Estimated by a model fitted to DFT

Crystal & Method & Ideal work of separation [J/m²] \\
\hline
Fm-3m Rb2PbCl6(110) on Fm-3m RbBr(100) & ML-predicted r²SCAN+rVV10 & 0.1 \\